Output of a DFT surrogate for known or invented materials (not calculations).

When an YMg (110)/MgCl₂ (0001) stack is calculated with ML-r²SCAN+rVV10 with HSE06 band edges (remark: this method failed a lab check), the Ec − EF at the interface is 1.03 eV.
We ran ML-r²SCAN+rVV10 with HSE06 band edges on I41/amd Sn(100) on F-43m BAs(110) (remark: this method failed a lab check) and found that its Ec − EF at the interface is 1.53 eV.